These calculated values have been blurred a little, so none is exact

wurtzite GaN (space group P63mc), interstitial H next to interstitial H | approximate hybrid DFT (HSE06) | binding energy (positive if they attract) (H_i(-1) + H_i(+1) → H_i–H_i(0)): 2.17 eV